Approximate values: calculated results with some random noise added.

What does approximate HSE06 + spin-orbit coupling give for the E$_{seg}$ relative to the bulk of a-Ti$_{0.50}$(Si,Ge)0.50/Si$_{0.5}$Ge$_{0.5}$ interface model 2 with P_Ge in plane 2 (site 1, first shell of 2 Ge and 2 Si)? about -0.59 eV.
For the unrelaxed work of separation of Bi$_3$Zr on top of ZrO$_2$ (remark: a learned potential made the glass), approximate r2SCAN yields 1.07 J/m2.
The entry for the AuAl$_2$ (111)/monolayer Bi$_2$Se$_3$ junction (remark: this method failed a lab check: a barrier's change between two contacts, against spectra) records the approximate r²SCAN+rVV10 with HSE06 band edges p-SBH as about 2.49 eV.
As for a SiGe (Ge fraction 0.3125)/Si heterostructure on a (110) Si substrate, the conduction-band offset (Si minus Si$_{0.6875}$Ge$_{0.3125}$) with approximate HSE06 + spin-orbit coupling comes out at about -0.08 eV.
Approximate r²SCAN+rVV10 with HSE06 band edges puts the p-SBH for the VSe$_2$/monolayer TiS$_3$ junction (remark: this method failed a lab check: a barrier's change between two contacts, against spectra) at 1.04 eV.
Our approximate r²SCAN+rVV10 with HSE06 band edges estimate of the conduction-band offset (ZrCoBi minus CdS) for F-43m ZrCoBi(110) on F-43m CdS(110) is 1.02 eV.
Within approximate r2SCAN, the ΔE$_m$ for 3D migration for migration of the palladium interstitial in garnet YAG (Ia$\bar{3}$d, charge state +2) comes to about 1.00 eV.
For a complex of beryllium at the gallium position and carbon at the oxygen position in monoclinic gallium oxide (remark: Be_Ga–C_O(+5) has rearranged away from the named sites; Be_Ga–C_O(+5) may not be converged), the association energy (> 0 is attractive) for E$_F$ at midgap expected from approximate HSE06 is 2.45 eV.
Result for migration of the tungsten interstitial in wurtzite gallium nitride (P6$_3$mc, charge state +2, unpaired electrons: 2), approximate r2SCAN level, migration barrier ΔE$_m$ in all three dimensions (upper limit): about 1.62 eV.
Method: approximate r²SCAN+rVV10 with HSE06 band edges; property: p-SBH; structure: a trigonal Ta$_2$C (01$\bar{1}$1)/fluorite CaF$_2$ (110) stack (remark: this method failed a lab check: a barrier's change between two metals on one substrate); value: 6.70 eV.
Note that the approximate r²SCAN+rVV10 with HSE06 band edges n-SBH for Pm-3m VTc(100) on Fd-3m Ge(100) (remark: this method failed a lab check: a barrier's change between two metals on one substrate) is 0.5 eV.
The table lists the approximate r²SCAN with HSE06 band edges p-SBH for NbB/6H-SiC (0001) (remark: this method failed its lab check) as about 1.86 eV.
